These notes report only estimates from a machine-learned model of what the named methods would give, not calculations or measurements. Some random noise has been added.

If estimated HSE06 is used for the Br_O substitutional defect and an extra Mo atom between lattice sites side by side in GeO2 (P42/mnm), the resulting pair binding energy (neutral charge states, negative if unbound) is about -0.4 eV.
In the estimated HSE06 description of a single Al atom replacing C in the first coordination shell of a substitutional Au atom in diamond, the pair binding energy (neutral charge states, negative if unbound) is 3.6 eV.
If estimated HSE06 is used for the nearest-neighbour pair of Zn occupying one Si site and the Sb_Si substitutional defect in 4H-SiC (remark: all defects neutral), the resulting defect-defect binding energy is 2.9 eV.
Result for a single In vacancy as a nearest neighbour of Ru occupying one In site in InP (F-43m), estimated HSE06 level, pair stabilization energy (energy saved by combining two neutral defects into a neutral complex): about 0.50 eV.
If estimated HSE06 is used for the O interstitial and a single Li interstitial on neighbouring sites in Ga2O3 (C2/m) (remark: all defects neutral), the resulting defect-defect binding energy is 1.79 eV.
The binding energy (separated minus paired, all defects neutral) that estimated HSE06 assigns to an adsorbed Al atom as a nearest neighbour of a single Ag atom replacing Te in monolayer MoTe2 is 1.54 eV.
For the Pt-on-Be substitution as a nearest neighbour of the W-on-Be substitution in wurtzite BeO, we find the estimated HSE06 pair binding strength (energy by which the neutral pair lies below its separate neutral constituents) to be 2.76 eV.
With the estimated HSE06 functional, the pair binding strength (energy by which the neutral pair lies below its separate neutral constituents) for fluorite CaF2 with a single Pd interstitial sitting right next to Sr occupying one Ca site works out to 1.1 eV.
In estimated HSE06, the complex binding energy (sum of the two neutral formation energies minus that of the neutral pair) associated with the 1NN complex of an interstitial B atom with one In atom in place of a host B atom in zinc-blende BAs is 0.5 eV.
